Estimates for ideal, clean interfaces

crystal; theory; remark; work of separation [J/m²]
aluminum (100) [Fm-3m] on a CoGa3 (001) [P42/mnm] substrate; ML-predicted r2SCAN+rVV10; -; 2.74
Im-3m Fe(100) on Fm-3m TaC(100); ML-predicted r2SCAN+rVV10; -; 3.01
zirconium diboride (10-11) [P6/mmm] on a Zr3GeO8 (101) [I-42m] substrate; ML-predicted r2SCAN+rVV10; this method failed a lab check: work of separation; 1.86
platinum (110) [Fm-3m] on a lanthanum oxytelluride (103) [I4/mmm] substrate; ML-predicted r2SCAN+rVV10; this method failed a lab check: work of separation; 2.07
PrCuS2 (001) [P21/c] on a calcium bromide (100) [Pnnm] substrate; ML-predicted r2SCAN+rVV10; -; 0.56
lanthanum indate (100) (orthorhombic perovskite type)/tungsten (110) interface; ML-predicted r2SCAN+rVV10; this method failed a lab check: a work of adhesion's change between two substrates; 2.72
Bi12GeO20 (110) [I23] on an yttrium orthoaluminate (100) [Pnma] substrate; ML-predicted r2SCAN+rVV10; -; 1.38
dinickel silicide (100) [Pnma] on a molybdenum phosphide (10-10) [P-6m2] substrate; ML-predicted r2SCAN+rVV10; -; 3.44
scandium antimonide (100) [Fm-3m] on a lead titanate (210) [P4mm] substrate; ML-predicted r2SCAN+rVV10; this method failed a lab check: work of separation; 1.56
I-42d CuInS2(101) on R-3m B6As(01-12); ML-predicted r2SCAN+rVV10; -; 2.08
molybdenum phosphide (10-11) [P-6m2] on a rhodium(III) oxide (010) [Pbcn] substrate; ML-predicted r2SCAN+rVV10; this method failed a lab check: work of separation; 3.27
trititanium aluminide (20-21) [P63/mmc] on a molybdenum disulfide (0001) [P63/mmc] substrate; ML-predicted r2SCAN+rVV10; this method failed a lab check: work of separation; 1.94
tantalum carbide (100) [Fm-3m] on a BaMg2As2 (10-11) [P-3m1] substrate; ML-predicted r2SCAN+rVV10; this method failed a lab check: work of separation; 0.8
erbium (0001) [P63/mmc] on a hafnium oxide (110) [Fm-3m] substrate; ML-predicted r2SCAN+rVV10; this method failed a lab check: work of separation; 2.32
Al(001) on Nb-ended Nb2AlC(0001) (211 MAX structure); ML-predicted r2SCAN+rVV10; this method has passed no lab check, and failed one on pairs that react; 4.34
P6/mmm LaCu2(0001) on P63/mmc MoSe2(0001); ML-predicted r2SCAN+rVV10; this method failed a lab check: work of separation; 1.09
CaMg2Sb2 (0001) [P-3m1] on a silicon (110) [Fd-3m] substrate; ML-predicted r2SCAN+rVV10; -; 1.13
scandium diboride (10−11) (aluminium diboride type)/platinum (111) interface; ML-predicted r2SCAN+rVV10; this method has passed no lab check, and failed one on pairs that react; 4.19
CZTS (100) [I-4] on a calcium tungstate (001) [I41/a] substrate; ML-predicted r2SCAN+rVV10; -; 0.44
C2/m AlNbO4(001) on I4/mmm Sm2O2Te(101); ML-predicted r2SCAN+rVV10; -; 0.85
CuAu(101) on Ca-ended CaSnO3(010) (orthorhombic perovskite structure); ML-predicted r2SCAN+rVV10; this method failed a lab check: a work of adhesion's change between two substrates; 0.93
titanium nickel tin (110) [F-43m] on a zinc cyanamide (110) [I-42d] substrate; ML-predicted r2SCAN+rVV10; -; 1.31
copper gallium oxide (01-12) [R-3m] on a Cs2HgO2 (001) [I4/mmm] substrate; ML-predicted r2SCAN+rVV10; -; 0.39
copper dialuminide (101) [I4/mcm] on a Ta2GaC (0001) [P63/mmc] substrate; ML-predicted r2SCAN+rVV10; -; 3.89